Estimated by a model fitted to DFT

When Al on Ge's site next to S on O's site in alpha-quartz GeO2 [P3121] is calculated with ML-predicted HSE06, the binding energy of the complex (Al_Ge[+1] + S_O[+2] → (Al_Ge–S_O)[+3], > 0 is attractive) is 2.88 eV.